Machine-learning estimates, not calculations

Ga(111) (Cmce) on MgAu(100) (Pm-3m) | estimated r2SCAN+rVV10 | work of separation (WoS) 1.82 J m⁻²
Fm-3m Al(111) on Pm-3m SrTl(111) | estimated r2SCAN+rVV10 | work of separation (WoS) 1.37 J m⁻²
ZrSi(001) (Cmcm) on Ta₅Si₃(101) (I4/mcm) | estimated r2SCAN+rVV10 | work of separation (WoS) 4.45 J m⁻²
TiTc(110) (Pm-3m) on CoB(001) (Pnma) | estimated r2SCAN+rVV10 | work of separation (WoS) 4.81 J m⁻²
LuPd(111) (Pm-3m) on Cr(100) (Im-3m) | estimated r2SCAN+rVV10 | work of separation (WoS) 2.69 J m⁻²
NiSi₂(111) (Fm-3m) on LaCuO₂(11-20) (R-3m) | estimated r2SCAN+rVV10 (remark: this method failed a lab check: work of separation) | work of separation (WoS) 1.22 J m⁻²
AuZn(110) (Pm-3m) on Ag(110) (Fm-3m) | estimated r2SCAN+rVV10 | work of separation (WoS) 2.08 J m⁻²
F-43m AlP(110) on Fm-3m NaBr(100) | estimated r2SCAN+rVV10 | work of separation (WoS) 0.24 J m⁻²
I4/mcm Cr5B3(112) on Pm-3m VTc(100) | estimated r2SCAN+rVV10 | work of separation (WoS) 5.7 J m⁻²
Si₂N₂O(110) (Cmc2₁) on NaAlF₄(010) (Cmcm) | estimated r2SCAN+rVV10 | work of separation (WoS) 0.91 J m⁻²
Fm-3m Al(111) on I4/mmm Pt2Si(100) | estimated r2SCAN+rVV10 | work of separation (WoS) 3.03 J m⁻²
W(110) (Im-3m) on NaCl(100) (Fm-3m) | estimated r2SCAN+rVV10 (remark: this method failed a lab check: work of separation) | work of separation (WoS) 0.3 J m⁻²
TiAl-terminated antiperovskite-type Ti₃AlC(111)/CuPd(110) interface | estimated r2SCAN+rVV10 (remark: this method has passed no lab check, and failed one on pairs that react) | interfacial cleavage energy 4.4 J m⁻²
Cmcm Y3Ge4(001) on Im-3m Ta(100) | estimated r2SCAN+rVV10 | work of separation (WoS) 3.25 J m⁻²
P63cm YInO3(10-10) on Fm-3m PbSe(100) | estimated r2SCAN+rVV10 | work of separation (WoS) 1.26 J m⁻²
Sr₃SiO(100) (Pnma) on GaF₃(10-14) (R-3c) | estimated r2SCAN+rVV10 | work of separation (WoS) 1.75 J m⁻²